{"compound": "triclinic Ti2WO7", "space_group": "P1", "method": "ML-r²SCAN+rVV10", "ΔHf [eV per atom]": -2.9}